Machine-learning estimates, not calculations

4H-SiC, F substituting for C paired with F replacing a C atom
functional: ML-estimated HSE06
binding energy (positive if they attract) (Fermi level at mid-gap): 0.93 eV

wurtzite AlN, As_N substitutional defect immediately neighbouring Mn substituting for Al
functional: ML-estimated HSE06
binding energy (positive if they attract) (As_N(+1) + Mn_Al(+1) → As_N–Mn_Al(+2)): 1.31 eV